- CeHg3 [P6_3/mmc, no. 194]: ML-DFT (r2SCAN) bulk modulus B 57 GPa
- BiSbTe3 [P21/m], (201) surface, from the bulk band edges: ML-r²SCAN+rVV10 IP 5.12 eV
- Na6MgTe4 [P6_3mc, no. 186]: ML-DFT (r2SCAN) ε∞ 4.20
- FrYS2 [R-3m, no. 166]: ML-r²SCAN+rVV10 me* 0.48 m_0
- Sr2ZnSb2 [Ibam, no. 72]: ML-r²SCAN+rVV10 valence-band hole effective mass 0.43 m_0
- Sc2LaSn2 [C2/m, no. 12]: ML-DFT (r2SCAN) bulk modulus B 64 GPa
- ZnPtS2 [Pmmm, no. 47]: ML-r²SCAN+rVV10 heat of formation -0.57 eV/atom
- CaFe2AsC [Cmcm, no. 63], (010) face: ML-DFT (r2SCAN) surface energy 1.37 J/m²